Estimates for ideal, clean interfaces

When the Al3Sc (111)/Mo-terminated Mo3Si (110) (A15 structure) interface is calculated with ML-estimated r2SCAN+rVV10 (remark: this method has passed no lab check, and failed one on pairs that react), the ideal work of separation is 3.8 J/m^2.

We ran ML-estimated r2SCAN+rVV10 on Ibam Na3AgO2(001) on P-3m1 Cs2PtC2(10-10) and found that its ideal work of separation is 0.5 J/m^2.

When the NiAl (110)/MgTiO3 (0001) (ilmenite structure) interface is calculated with ML-estimated r2SCAN+rVV10 (remark: this method failed a lab check: a work of adhesion's change between two substrates), the ideal work of separation is 0.7 J/m^2.

When hexagonal Ti (10-11) grown on tetragonal ThOS (001) is calculated with ML-estimated r2SCAN+rVV10 (remark: this method failed a lab check: work of separation), the ideal work of separation is 2.5 J/m^2.

We ran ML-estimated r2SCAN+rVV10 on tetragonal CsAuCl3 (001) grown on SiO2 (100) (I-42d) and found that its ideal work of separation is 0.7 J/m^2.

We ran ML-estimated r2SCAN+rVV10 on cubic Ag2MoO4 (111) grown on cubic CaF2 (111) and found that its ideal work of separation is 0.5 J/m^2.

When hexagonal BaAg5 (0001) grown on orthorhombic GeSe (100) is calculated with ML-estimated r2SCAN+rVV10 (remark: this method failed a lab check: work of separation), the ideal work of separation is 0.9 J/m^2.

When P63/mmc Ta4AlC3(0001) on Pm-3m SmRh(100) is calculated with ML-estimated r2SCAN+rVV10, the ideal work of separation is 4.6 J/m^2.